Neural-network predictions for materials that may not exist (not calculations)

amorphous hafnium oxide covered by Ti3Nb, with 2 O/nm² at the interface was studied in ML-r2SCAN (remark: a learned potential made the glass; this method failed a lab check), where its effective work function of the metal on the dielectric equals 3.64 eV.